Surrogate-model predictions

ML-estimated r²SCAN+rVV10 run on Fm-3m Pd(110) on Cmc21 Ge2ON2(100) (remark: this method failed a lab check: work of separation) finished: work per unit area to separate the interface into two free surfaces = 2.46 J m-2
ML-estimated r²SCAN+rVV10 run on Pm-3m YPt3(110) on Cmcm ScGe2(021) finished: work per unit area to separate the interface into two free surfaces = 3.83 J m-2
ML-estimated r²SCAN+rVV10 run on rock salt-type SrO(110) with a Re(0001) overlayer (remark: this method failed a lab check: a work of adhesion's change between two substrates) finished: reversible work per unit area to separate the interface into two free surfaces = 1.42 J m-2
ML-estimated r²SCAN+rVV10 run on Fm-3m ScS(100) on P43212 ZnP2(001) (remark: this method failed a lab check: work of separation) finished: work per unit area to separate the interface into two free surfaces = 0.65 J m-2